Estimates, from a fitted model

For each compound: ML-estimated elastic constant C13 [GPa]; ML-estimated enthalpy of formation [eV/atom]; ML-estimated thermal conductivity k [W/(m K)]; ML-estimated Debye temperature Θ_D [K]
SmRu$_2$Ga$_2$ (No. 139) 102 -0.52 17.0 273
Ag$_6$MgO$_4$ 77 -0.67 1.53 207
TlCuF$_3$ 34.7 -1.86 1.44 235
Mn$_{0.99}$Mg$_{0.01}$CuO$_3$ 96 -1.43 4.87 486
Lu0.3Yb0.7 21.3 -0.06 1.49 124
Al$_{0.38}$Sc$_{0.62}$N 113 -1.91 8.7 792
Er$_{0.75}$Ce$_{0.25}$ 23.1 -0.06 8.5 159
KLiO 21.8 -1.64 3.04 400
Zr$_{3.65}$Sn$_{0.35}$ 65 -0.28 8.3 257
Sr2PdTl3Cl2Br7 13.7 -1.46 0.405 134
VSi$_{1.99}$Ga$_{0.01}$ (No. 181) 70 -0.39 19.4 779
Sc$_8$Se 36.6 -0.51 7.3 354
LaCo2B2C 124 -0.44 23.6 492
RbNd$_3$ 8.3 0.05 8.4 116
AlO 66 -2.82 22.5 656
NbAl$_{1.96}$B$_{0.01}$ 76 -0.40 23.3 518